Estimates from a network trained on simulations (not simulated directly):

Cu(001) on WB(110) (α-MoB structure) / ML-r²SCAN+rVV10 (remark: this method failed a lab check) / interfacial work of separation 3.39 J m⁻²
(100)-oriented Pd₉Tb₄Ca₈SrF₂ surface (P4̄, #81) / ML-DFT (r2SCAN) / work function Φ 2.84 eV
Ni3Ag (I4/mmm) / ML-DFT (r2SCAN) / shear modulus 65 GPa
junction between In₀.₁₂₅Ga₀.₈₇₅As₀.₁₈₇₅Sb₀.₈₁₂₅ and MgSe₀.₀₆₂₅S₀.₉₃₇₅ on InP(001) / ML-HSE06 + spin-orbit coupling (remark: this method failed a lab check) / CBO (second layer relative to the first layer) 0.53 eV
Zr₇Sc₆Sb₂Pt₂Rh₃ (Pmmm, #47) / ML-DFT (r2SCAN) / bulk elastic modulus 115 GPa
single-layer ZrS₃ in contact with Bi(0001) / ML-r²SCAN+rVV10 / W_ad (unrelaxed) 0.31 J m⁻²
film of crystalline Mo₃Ir on a-HfO₂ / ML-DFT (r2SCAN) (remark: a learned potential made the glass; this method failed a lab check) / gate electrode EWF 4.14 eV
(100)-oriented FeSr₂Sb₂ surface (Pnma, #62), from the bulk band edges / ML-hybrid DFT (HSE06) / valence band maximum below the vacuum level 3.73 eV
Ge₂₂S₆₆Sb₁₂ glass / an ML model of a learned potential / mass density ρ_m 2.90 g/cm³
cubic PbSe(110)/tetragonal Si₃Ge(210) [diamond structure (310)] interface / ML-r²SCAN+rVV10 with HSE06 band edges / VBO (film relative to the substrate) -0.21 eV
La₀.₅₆Ti₀.₂Ta₀.₁₇Te₀.₀₇O₁.₈₀₅ glass / ML-DFT (r2SCAN) (remark: a learned potential made the glass) / energy of formation -3.24 eV atom⁻¹
Al₀.₄₅Sr₀.₂₉Si₀.₁₉Ti₀.₀₇O₁.₄₈₅ glass / ML-hybrid DFT (HSE06) (remark: a learned potential made the glass) / predicted band gap including tail states 4.93 eV
a-SiO₂/a-HfO₂ interface with La–Sm oxide interlayer (cation ratio 75:25) / ML-DFT (r2SCAN) (remark: a learned potential made the glass; this method failed a lab check; the HfO2 is largely crystalline) / change in threshold voltage -0.613 V
Y4Mg3Zn2Rh4S17 (Cmc21), temperature: 300 / ML-r²SCAN+rVV10 / direction-averaged phonon thermal conductivity of the isotopically pure crystal at room temperature from the Boltzmann transport equation with r2SCAN 3.09 W m⁻¹ K⁻¹
RuCdSb4PbBr8 (Cm), (001) surface / ML-r²SCAN+rVV10 / surface energy γ 0.17 J m⁻²
PbLiRbO₃ (Cmcm, #63) / ML-DFT (r2SCAN) / static relative permittivity 11.3
Ag₄Sr₃Ge₂ (C2/m, #12) / ML-DFT (r2SCAN) / shear modulus 20.8 GPa
amorphous Si11As5Se84 / ML-hybrid DFT (HSE06) (remark: a learned potential made the glass) / predicted E_gap (excl. tail states) 2.37 eV
Hf₀.₈₂Ca₀.₁₈O₁.₈₂ glass / ML-r²SCAN with HSE06's shift (remark: a learned potential made the glass; this method failed a lab check) / predicted optical band gap E_g from the Tauc plot 5.56 eV
zircon-type TaBO₄ / ML-DFT (r2SCAN) / high-frequency dielectric constant 4.78
Hf3AlN (Cmcm) / ML-DFT (LDA) / shear modulus 108 GPa
NaCa₃Mn₄HTc₈O₂₃ (P1, #1), neutral vacancy on the technetium sublattice, technetium chemical potential at its upper limit / ML-r²SCAN+U / energy of formation 1.00 eV
Pt(111) on InTaO4(010) (wolframite structure) / ML-r²SCAN+rVV10 with HSE06 band edges / n-type SBH 2.37 eV
LiCrP₂O₈ (P1̄, #2) / ML-r²SCAN+U (remark: without LO-TO splitting) / highest Γ-point phonon frequency 1122 cm⁻¹